Learned estimates of DFT results.

Formula	Functional	Remark	Mass density (ρ) [g/cm^3]
amorphous Zr82Si18 oxynitride with 22% N	ML-r2SCAN+rVV10	a learned potential made the glass	5.07
silicon boron zirconium aluminum oxynitride glass (B/(Si+B+Zr+Al) = 0.37, Zr/(Si+B+Zr+Al) = 0.07, Al/(Si+B+Zr+Al) = 0.06, N/(N+O) = 0.16)	ML-r2SCAN+rVV10	a learned potential made the glass	2.43
Sn0.09As0.1Se0.81 glass	ML-r2SCAN+rVV10	a learned potential made the glass	4.46
amorphous Si58Al42 oxynitride with 35% N	ML-r2SCAN+rVV10	a learned potential made the glass	2.87
Fe0.67N0.09Te0.24 glass	ML-r2SCAN meta-GGA	a learned potential made the glass	6.91
Hf0.24Ga0.12Ge0.4Se0.24 glass	ML-r2SCAN+rVV10	a learned potential made the glass	7.71
aluminum hafnium oxynitride glass (Hf/(Al+Hf) = 0.33, N/(N+O) = 0.37)	ML-r2SCAN+rVV10	a learned potential made the glass	5.83
In0.25Bi0.07Si0.38S0.3 glass	ML-r2SCAN+rVV10	a learned potential made the glass	4.13
aluminum magnesium boron oxynitride glass (Mg/(Al+Mg+B) = 0.35, B/(Al+Mg+B) = 0.09, N/(N+O) = 0.5)	ML-r2SCAN+rVV10	a learned potential made the glass	2.88
yttrium silicon titanium oxynitride glass (Si/(Y+Si+Ti) = 0.41, Ti/(Y+Si+Ti) = 0.06, N/(N+O) = 0.29)	ML-r2SCAN+rVV10	a learned potential made the glass	4.26
amorphous Zr10Se63S27	ML-r2SCAN+rVV10	a learned potential made the glass	3.79
amorphous As9Te50Se41	ML-r2SCAN+rVV10	a learned potential made the glass	5.15
In0.47Bi0.3Ga0.23O1.5 glass	ML-r2SCAN+rVV10	a learned potential made the glass	7.10
Sn0.7Si0.06Se0.24 glass	ML-r2SCAN+rVV10	a learned potential made the glass	5.54
aluminum zirconium lead oxynitride glass (Zr/(Al+Zr+Pb) = 0.21, Pb/(Al+Zr+Pb) = 0.14, N/(N+O) = 0.32)	ML-r2SCAN+rVV10	a learned potential made the glass	4.63
amorphous La81B15Zr4 oxynitride with 26% N	ML-r2SCAN+rVV10	a learned potential made the glass	5.91